Surrogate-model predictions

[estimated r2SCAN+rVV10] P63/m Nb3Se4(10-10) on Pm-3m MgAu(110): work of separation per unit area = 1.2 J m⁻²
[estimated r2SCAN+rVV10] TaNi₃ (001)/gallium phosphide (110) interface (remark: this method failed a lab check: work of separation): work of separation per unit area = 2.6 J m⁻²